formula & symmetry & functional & hole mass [mₑ] \\
\hline
Cs3Y2NpS6 & C2/m & ML-r2SCAN+rVV10 & 9.1 \\
RbScSnBr$_6$ & P$\bar{1}$, triclinic & ML-r2SCAN+rVV10 & 4.0 \\
NaCaLaCuO$_4$ & P$\bar{1}$, triclinic & ML-r²SCAN & 1.55 \\
Rb6Te5 & C2/m & ML-r2SCAN+rVV10 & 3.4 \\